Rough figures, taken from calculations and perturbed at random

4H-silicon carbide (space group P63mc), (Ga_{Si} + O_{C}) complex / approximate HSE06 / (0/+1) charge transition level above the VBM: 2.95 eV
HZO (space group Pc), (H_{i} + H_{i}) complex, compositionally ordered alloy / approximate HSE06 / (0/+2) charge transition level above the VBM: 3.8 eV
alpha-quartz silica, (C_{O} + v_{O}) complex / approximate HSE06 (remark: C_O–v_O(0) has rearranged away from the named sites; C_O–v_O(-1) has rearranged away from the named sites) / (−1/0) charge transition level above the VBM: 3.97 eV
monoclinic hafnia (space group P21/c), (In_{Hf} + La_{Hf}) complex / approximate HSE06 (remark: the host may rearrange around In_Hf–La_Hf(+2); the host may rearrange around In_Hf–La_Hf(+1); a lower state of In_Hf–La_Hf(+1) may be missing) / (+1/+2) charge transition level above the VBM: 0.82 eV